A fitted model's guesses for known or invented materials (not calculations).

When the interface of GaPSb (Sb fraction 0.6875) with SiGe (Ge fraction 0.90625), strained to In0.75Ga0.25P (110) is calculated with ML-HSE06 + SOC (remark: this method failed a lab check), the band offset VBM(GaP0.3125Sb0.6875) − VBM(Si0.09375Ge0.90625) is 0.01 eV.
When the interface of GaAs with AlAs0.25P0.5Sb0.25, strained to InP (001) is calculated with ML-HSE06 + SOC (remark: this method failed a lab check), the band offset VBM(GaAs) − VBM(AlAs0.25P0.5Sb0.25) is 0.39 eV.
We ran ML-HSE06 + SOC on the interface of Hg0.125Zn0.875Se0.625Te0.375 with InGaAs (In fraction 0.25), strained to InP (110) (remark: this method failed a lab check) and found that its band offset VBM(Hg0.125Zn0.875Se0.625Te0.375) − VBM(In0.25Ga0.75As) is -0.44 eV.
We ran ML-HSE06 + SOC on the interface of GaPSb (Sb fraction 0.875) with HgZnSe (Hg fraction 0.5), strained to GaP (110) (remark: this method failed a lab check) and found that its band offset VBM(GaP0.125Sb0.875) − VBM(Hg0.5Zn0.5Se) is 1.25 eV.
We ran ML-HSE06 + SOC on the interface of GaAsP (P fraction 0.3125) with MgSSe (Se fraction 0.0625), strained to Si0.78125Ge0.21875 (110) (remark: this method failed a lab check) and found that its band offset VBM(GaAs0.6875P0.3125) − VBM(MgS0.9375Se0.0625) is 2.37 eV.
When InP0.5Sb0.5/CdS0.6875Se0.125Te0.1875 on GaSb(001) is calculated with ML-HSE06 + SOC (remark: this method failed a lab check), the band offset VBM(InP0.5Sb0.5) − VBM(CdS0.6875Se0.125Te0.1875) is 1.00 eV.
We ran ML-HSE06 + SOC on In0.5625Al0.4375As/GaAs0.6875Sb0.3125 on GaAs(001) (remark: this method failed a lab check) and found that its band offset VBM(In0.5625Al0.4375As) − VBM(GaAs0.6875Sb0.3125) is -0.53 eV.
We ran ML-HSE06 + SOC on In0.375Ga0.625Sb/In0.5Al0.5Sb on In0.75Al0.25As(110) (remark: this method failed a lab check) and found that its band offset VBM(In0.375Ga0.625Sb) − VBM(In0.5Al0.5Sb) is 0.19 eV.
When the interface of In0.625Al0.1875Ga0.1875As with In0.1875Ga0.8125As0.875P0.125, strained to GaAs (001) is calculated with ML-HSE06 + SOC (remark: this method failed a lab check), the band offset VBM(In0.625Al0.1875Ga0.1875As) − VBM(In0.1875Ga0.8125As0.875P0.125) is 0.11 eV.
When InAs/GaAs0.1875Sb0.8125 on AlAs(001) is calculated with ML-HSE06 + SOC (remark: this method failed a lab check), the band offset VBM(InAs) − VBM(GaAs0.1875Sb0.8125) is -0.60 eV.
We ran ML-HSE06 + SOC on InAs/In0.25Ga0.75P on AlP0.8125Sb0.1875(110) (remark: this method failed a lab check) and found that its band offset VBM(InAs) − VBM(In0.25Ga0.75P) is 0.91 eV.
We ran ML-HSE06 + SOC on In0.5625Al0.25Ga0.1875As/Hg0.125Cd0.8125Mg0.0625S0.4375Se0.5625 on AlP(001) (remark: this method failed a lab check) and found that its band offset VBM(In0.5625Al0.25Ga0.1875As) − VBM(Hg0.125Cd0.8125Mg0.0625S0.4375Se0.5625) is 0.91 eV.